Estimates, from a fitted model

compound | ML-estimated surface electron affinity [eV]
Zn₁.₇Sn₀.₃N₂ is 3.86
ordered Rb₃Sb₀.₇₅P₀.₂₅ is 1.23
Cs₃GaTe₃ is 1.82
K₀.₀₈Na₁.₉₂Te is 1.65
SnH₅CBr₂.₉I₀.₁N₂ is 3.75
CsK₂As is 0.90
CCl₃H₆NPt is 3.74
Ca₂Lu₂SiO₇ is -0.07
Zn0.87Sn1.13N2 is 4.63
Tb3Mg4Nb2N9 is 2.55
C₀.₉₉Si₀.₀₁ is 0.77
CsGeTlS₄ is 3.22